{"compound": "BaZnO2", "space_group": "Pnma, #62", "system": "(001) surface plane", "method": "ML-r2SCAN", "estimated E_g(surface) [eV]": 2.52}
{"compound": "Co6GeB2", "space_group": "Immm, #71", "method": "ML-r2SCAN", "best-axis ρλ [×10⁻¹⁶ Ω m²]": 14.3}
{"compound": "Zr2MnZn2Ni6Sn", "space_group": "P-62m, #189", "method": "ML-r2SCAN", "reflectivity at 450 nm [%]": 50.8}
{"compound": "KInS2", "space_group": "C2/c", "method": "ML-r2SCAN", "hole polaron effective mass [m₀]": 3.58}
{"compound": "Ra7NiTi8F48", "space_group": "R-3, #148", "method": "ML-PBE0", "mass per unit volume [g/cm3]": 5.14}
{"compound": "DyCoNi", "space_group": "Cmcm, #63", "method": "ML-r2SCAN", "maximum plasma frequency [eV]": 2.84}
{"compound": "Sc3Hf5", "space_group": "Pmm2, #25", "method": "ML-r2SCAN", "√⟨v_F²⟩ [×10⁵ m/s]": 2.90}
{"compound": "Ag3LaOs2Si2O12", "space_group": "Pn-3", "method": "ML-HSE06", "cell volume per atom [Å^3/atom]": 10.8}
{"compound": "Cs6HgCl8", "space_group": "Fm-3m, #225", "method": "ML-r2SCAN", "r2SCAN band gap before spin-orbit correction [eV]": 3.36}
{"compound": "Sc2NSb", "space_group": "P63/mmc, #194", "method": "ML-r2SCAN", "700–1350 nm absorption cross section per volume of a sphere in water in the small-particle limit [μm²/μm³]": 5.60}
{"compound": "AlSb0.4375As0.5625/In0.3125Ga0.6875As0.125P0.875 heterostructure, pseudomorphic on GaAs(001)", "method": "ML-HSE06 + SOC", "estimated bandgap of AlAs0.5625Sb0.4375 [eV]": 1.21}
{"compound": "CsPb2F5", "space_group": "I4/mcm, #140", "method": "ML-r2SCAN+rVV10", "single-crystal elastic constant C66 [GPa]": 19.0}